ML-r2SCAN predicts that the Ir impurity in Mo at T = 600 K has a ΔG_seg (bulk → GB) of -1.3 eV. ML-r2SCAN predicts that C in Ru at 750 K has a ΔG_seg (bulk → GB) of -1.1 eV. ML-r2SCAN gives the Te impurity in Cu at T = 600 K a ΔG_seg (bulk → GB) of -0.9 eV. ML-r2SCAN gives the In impurity in Al at T = 450 K a ΔG_seg (bulk → GB) of -0.5 eV. ML-r2SCAN predicts that Na in Ru at 900 K has a ΔG_seg (bulk → GB) of -0.9 eV. ML-r2SCAN gives the C impurity in Rh at T = 800 K a ΔG_seg (bulk → GB) of -0.7 eV. ML-r2SCAN gives the Tl impurity in Cu at T = 700 K a ΔG_seg (bulk → GB) of -0.7 eV. ML-r2SCAN predicts that the Ti impurity in Ni at T = 650 K has a ΔG_seg (bulk → GB) of -0.4 eV. ML-r2SCAN predicts that the Ca impurity in Al at T = 450 K has a ΔG_seg (bulk → GB) of -1.1 eV. ML-r2SCAN predicts that Li in Au at 750 K has a ΔG_seg (bulk → GB) of -0.1 eV. ML-r2SCAN predicts that the Cl impurity in Al at T = 850 K has a ΔG_seg (bulk → GB) of -1.4 eV. ML-r2SCAN predicts that the Se impurity in Ni at T = 550 K has a ΔG_seg (bulk → GB) of -0.9 eV.